Estimates from a network trained on simulations for known or invented materials (not simulated directly):

Ca4LaSbI8 in P1 by ML-DFT (r2SCAN) → high-frequency relative permittivity 4.36
Na₂S₅ in Pnma by ML-DFT (r2SCAN) → ε_elec from r2SCAN 3.98
ordered In₀.₂Al₀.₈P in Cmc2₁ by ML-DFT (r2SCAN) → ε_elec from r2SCAN 7.78
LuZn3GaO6 in R3m by ML-DFT (r2SCAN) → ε_elec from r2SCAN 4.03
Hf₂N₂O in Immm by ML-hybrid DFT (HSE06) → high-frequency relative permittivity 5.62
scheelite-type ReRbO₄ by ML-PBE0 → high-frequency relative permittivity 2.37
Sr₄SiIr₂PdO₁₂ in Fmm2 by ML-DFT (r2SCAN) → high-frequency relative permittivity 9.2
Fe₃Ga₂Zn₅N₅O₅ in P1̄ by ML-DFT (r2SCAN) → ε_elec from r2SCAN 6.53